According to ML-r2SCAN+rVV10 shifted to the HSE06 gap, ordered C$_3$Cl$_5$IAgNO [P-1, #2] has an absorption coefficient at 589 nm from direct transitions of 0.0 per μm.
At the ML-r2SCAN+U shifted to the HSE06 gap level, UInRb$_2$F$_6$ [Fm-3m, #225] shows an absorption coefficient at 589 nm from direct transitions of 0.1 per μm.
At the ML-r2SCAN+rVV10 shifted to the HSE06 gap level, Mo$_2$VBa$_2$SeS$_6$ [P-1, #2] shows an absorption coefficient at 589 nm from direct transitions of 12.8 per μm.
According to ML-r2SCAN shifted to the HSE06 gap, Zr$_3$O$_3$N$_2$ [Cm, #8] has an absorption coefficient at 589 nm from direct transitions of 0.0 per μm.
According to ML-r2SCAN+rVV10 shifted to the HSE06 gap, Ag$_2$BaSiSe$_2$S$_2$ [Pc, #7] has an absorption coefficient at 589 nm from direct transitions of 0.0 per μm.
At the ML-r2SCAN shifted to the HSE06 gap level, V$_2$SiO$_4$ [Imma, #74] shows an absorption coefficient at 589 nm from direct transitions of 0.0 per μm.
According to ML-r2SCAN shifted to the HSE06 gap, ReRb$_5$O$_6$ [C2/m, #12] has an absorption coefficient at 589 nm from direct transitions of 0.0 per μm.
At the ML-r2SCAN shifted to the HSE06 gap level, ZnMgLi$_5$As$_3$ [P6$_3$mc, #186] shows an absorption coefficient at 589 nm from direct transitions of 1.2 per μm.
According to ML-r2SCAN shifted to the HSE06 gap, ordered SrZr$_{0.2}$Ti$_{0.8}$O$_3$ [R-3m, #166] has an absorption coefficient at 589 nm from direct transitions of 0.0 per μm.
At the ML-r2SCAN+rVV10 shifted to the HSE06 gap level, Ge$_2$H$_6$Se [P4$_3$2$_1$2, #96] shows an absorption coefficient at 589 nm from direct transitions of 0.0 per μm.
According to ML-r2SCAN+rVV10 shifted to the HSE06 gap, C$_{28}$H$_{22}$Cl$_4$Ni$_2$Pt [P-1, #2] has an absorption coefficient at 589 nm from direct transitions of 0.0 per μm.
At the ML-r2SCAN+rVV10 shifted to the HSE06 gap level, Sr$_2$AtBrF$_2$ [P4mm, #99] shows an absorption coefficient at 589 nm from direct transitions of 0.0 per μm.
At the ML-r2SCAN shifted to the HSE06 gap + spin-orbit coupling level, Ta$_3$K$_8$Sb$_7$Br$_2$O$_{42}$ [P-1, #2] shows an absorption coefficient at 589 nm from direct transitions of 0.0 per μm.
According to ML-r2SCAN+U shifted to the HSE06 gap, TlMnTeF7 [P-1] has an absorption coefficient at 589 nm from direct transitions of 0.0 per μm.
According to ML-r2SCAN shifted to the HSE06 gap, RuAgF$_5$ [P-1, #2] has an absorption coefficient at 589 nm from direct transitions of 0.0 per μm.
At the ML-r2SCAN shifted to the HSE06 gap level, In$_5$RbS$_8$ [F-43m, #216] shows an absorption coefficient at 589 nm from direct transitions of 1.5 per μm.
According to ML-r2SCAN shifted to the HSE06 gap, Cd$_6$Mg$_5$Se$_{10}$S [P1, #1] has an absorption coefficient at 589 nm from direct transitions of 0.0 per μm.
At the ML-r2SCAN shifted to the HSE06 gap level, ThLiRbO$_3$ [Cmcm, #63] shows an absorption coefficient at 589 nm from direct transitions of 0.0 per μm.
According to ML-r2SCAN+U shifted to the HSE06 gap, FeMnAg$_3$O$_6$ [C2, #5] has an absorption coefficient at 589 nm from direct transitions of 20.0 per μm.
At the ML-r2SCAN+rVV10 shifted to the HSE06 gap level, GdCsSeS [R3m, #160] shows an absorption coefficient at 589 nm from direct transitions of 0.0 per μm.
According to ML-r2SCAN shifted to the HSE06 gap, RuGaRa$_2$O$_6$ [I4$_1$22, #98] has an absorption coefficient at 589 nm from direct transitions of 0.1 per μm.
At the ML-r2SCAN+rVV10 shifted to the HSE06 gap level, Rb3TaTe4 [I-43m] shows an absorption coefficient at 589 nm from direct transitions of 2.4 per μm.
At the ML-r2SCAN shifted to the HSE06 gap level, Ca$_2$SrN$_2$ [P2$_1$/m, #11] shows an absorption coefficient at 589 nm from direct transitions of 0.2 per μm.
According to ML-r2SCAN+rVV10 shifted to the HSE06 gap, Hg$_5$H$_6$N$_{10}$O [P-1, #2] has an absorption coefficient at 589 nm from direct transitions of 0.0 per μm.
At the ML-r2SCAN shifted to the HSE06 gap level, ZnCa$_4$O$_9$ [P2/c, #13] shows an absorption coefficient at 589 nm from direct transitions of 0.0 per μm.
At the ML-r2SCAN+rVV10 shifted to the HSE06 gap level, Ba$_{10}$H$_{18}$HgN$_4$O$_8$ [C2/m, #12] shows an absorption coefficient at 589 nm from direct transitions of 0.0 per μm.
According to ML-r2SCAN shifted to the HSE06 gap, Li$_2$O$_4$Cr [P2$_1$3, #198] has an absorption coefficient at 589 nm from direct transitions of 0.0 per μm.
At the ML-r2SCAN+rVV10 shifted to the HSE06 gap level, In$_2$GaF$_5$ [Cm, #8] shows an absorption coefficient at 589 nm from direct transitions of 0.0 per μm.
At the ML-r2SCAN shifted to the HSE06 gap level, W$_2$YNaO$_8$ [Pnma, #62] shows an absorption coefficient at 589 nm from direct transitions of 0.0 per μm.
According to ML-r2SCAN+rVV10 shifted to the HSE06 gap, P2O3F4 [Pcca] has an absorption coefficient at 589 nm from direct transitions of 0.0 per μm.
According to ML-r2SCAN+rVV10 shifted to the HSE06 gap, YSI [R-3m, #166] has an absorption coefficient at 589 nm from direct transitions of 0.0 per μm.
According to ML-r2SCAN+rVV10 shifted to the HSE06 gap, Tl$_3$Rb$_6$I$_3$Br$_4$F$_2$ [P1, #1] has an absorption coefficient at 589 nm from direct transitions of 0.0 per μm.